Surrogate-model predictions

Within surrogate HSE06, aluminum at a hafnium site paired with a nitrogen atom at an interstitial site in monoclinic HfO2 (remark: shallow levels aren't counted) is found to have an energy of the +1/0 transition above the valence band top of 2.59 eV.
A complex of the Si_Hf substitutional defect and substitutional Zn on the Hf site at nearest-neighbour separation in hafnon (HfSiO4) was studied in surrogate HSE06, where its charge-conserving binding energy for Si_Hf(-2) + Zn_Hf(-2) → Si_Hf–Zn_Hf(-4) equals -0.83 eV.
Te_O + V_O complex with charge +2 in α-Al2O3 was studied in ML-predicted r2SCAN, where its diffusion barrier equals 3.38 eV.
Within ML-predicted HSE06, a nearest-neighbor pair of Ge in place of one Zn atom and a Cl atom occupying a Se site in zinc-blende ZnSe in F-43m is found to have a binding energy, neutral complex from neutral partners of 0.67 eV.
Substitutional Zn on the Si sublattice diffusing with a Si vacancy in TiSi2 in Fddd (C54) was studied in ML-predicted r2SCAN, where its migration barrier equals 1.02 eV.
Within ML-predicted HSE06, a nearest-neighbor pair of a lithium interstitial and aluminum on the carbon site in diamond is found to have a binding energy (positive if they attract) (between neutral defects) of 5.63 eV.
Within ML-predicted HSE06, a Si vacancy next to an extra, interstitial F atom in low quartz (SiO2) (remark: shallow levels aren't counted) is found to have a thermodynamic -1/-3 level above the valence band of 5.03 eV.
Within ML-predicted HSE06, As at a site normally held by Hf next to F substituting for O in HfZrO4 in Pc (an ordered alloy) is found to have a pair binding energy (As_Hf(+1) + F_O(+1) → As_Hf–F_O(+2)) of 0.14 eV.
Within estimated r2SCAN, the W_Si-V_Si pair in NiSi2 in Fm-3m (fluorite-type) is found to have a migration enthalpy of 1.97 eV.
One As atom in place of a host Zn atom with Re occupying one Zn site as its nearest neighbour in wurtzite ZnO was studied in surrogate HSE06 (remark: shallow levels aren't counted), where its charge transition level (+4/+3) below the conduction band minimum equals 1.78 eV.
Within estimated HSE06, a nearest-neighbor pair of silicon on the oxygen site and a Sc_In substitution in bixbyite In2O3 in Ia-3 is found to have a binding energy (positive if they attract) (Sc_In(0) + Si_O(+2) → Sc_In–Si_O(+2)) of 0.56 eV.
Within ML-HSE06, N in interstitial configuration [-1] in rhombohedral YOF is found to have an energy barrier for diffusion (excluding formation) of 1.66 eV.
Interstitial F next to interstitial Si in diamond cubic Si in Fd-3m was studied in ML-estimated HSE06 (remark: shallow levels aren't counted), where its thermodynamic +1/-1 level above the valence band equals 0.96 eV.
Within ML-HSE06, the Lu_Ga-Ni_i complex in α-GaN is found to have an energy lowering upon pairing, Lu_Ga(0) + Ni_i(+1) → Lu_Ga–Ni_i(+1) of 0.2 eV.
The Ni_Al-Sc_Al complex in w-AlN was studied in ML-predicted HSE06, where its binding energy for E_F pinned at the valence band's top equals 0.07 eV.
Within ML-estimated HSE06, interstitial Cd atoms carrying total charge +2 in InGaAs2 (ordered zinc-blende) is found to have an activation energy for migration of 0.52 eV.
Pt interstitial [+2] in LaAlO3 (rhombohedral) was studied in ML-estimated r2SCAN, where its rate-limiting migration barrier equals 2.38 eV.
Pt on Si's site next to Sn on Ge's site in zinc-blende SiGe in F-43m (an ordered alloy) was studied in estimated HSE06 (remark: shallow levels aren't counted), where its position of the 0/-1 level above the VBM equals 0.61 eV.
Interstitial Be adjacent to interstitial Ni in germanium was studied in estimated HSE06, where its neutral binding energy equals 0.43 eV.
C in interstitial configuration in charge state +2 in β-Ga2O3 was studied in surrogate HSE06, where its activation energy for migration equals 1.34 eV.
Within estimated HSE06, interstitial Cr beside a C_Si substitution in β-Si3N4 is found to have a binding energy associated with C_Si(-1) + Cr_i(0) → C_Si–Cr_i(-1) of 3.54 eV.
The Ge_Ce-Mn_i complex in ceria (CeO2) in Fm-3m was studied in ML-estimated HSE06, where its binding energy (positive if they attract) (Ge_Ce(0) + Mn_i(+2) → Ge_Ce–Mn_i(+2)) equals 1.15 eV.
C_P–V_P pair, q = 0 in zinc-blende InP was studied in estimated HSE06, where its migration enthalpy equals 2.33 eV.
Within ML-predicted HSE06, a nearest-neighbor pair of Ti in place of one B atom and an O atom occupying a N site in c-BN (remark: shallow levels aren't counted) is found to have a +1/0 thermodynamic level below the CBM of 1.92 eV.
Within ML-predicted HSE06, the Na_Zr substitutional defect as a nearest neighbour of a single N interstitial in ZrSiO4 in I41/amd (remark: shallow levels aren't counted) is found to have a transition level above valence band (-2/-3) of 4.15 eV.
The As_B-Mo_B complex in cubic BAs in F-43m was studied in estimated HSE06, where its reaction energy gain for As_B(0) + Mo_B(0) → As_B–Mo_B(0) equals 0.44 eV.
Within ML-predicted HSE06, a gallium atom occupying a germanium site next to zirconium replacing a germanium atom in quartz-type GeO2 (remark: shallow levels aren't counted) is found to have a transition level above valence band (0/-1) of 1.63 eV.
Re on the Ca site paired with a V_F vacancy in fluorite CaF2 was studied in ML-estimated HSE06 (remark: shallow levels aren't counted), where its (+2/+1) level measured from the valence band maximum equals 5.93 eV.
B occupying one Zr site in the first coordination shell of interstitial F in monoclinic ZrO2 was studied in ML-HSE06, where its neutral complex dissociation energy equals 1.73 eV.
Within ML-r2SCAN, vacancy-assisted P on C sites (with V_C) in TiC in Fm-3m (rock-salt) is found to have a long-range migration barrier of 4.42 eV.
Cu(i) with charge +2 in ZnTe in F-43m (zinc-blende) was studied in surrogate r2SCAN, where its migration barrier equals 0.32 eV.
Within surrogate r2SCAN, As(i)(0) in MgO (rock-salt) is found to have a kinetic barrier to long-range diffusion of 0.78 eV.